Machine-learning estimates, not calculations

| compound | functional | remark | work of separation [J/m²] |
|---|---|---|---|
| PtAl(110)/cubic GeTe(110) interface | surrogate r2SCAN+rVV10 | this method failed a lab check: work of separation | 1.63 |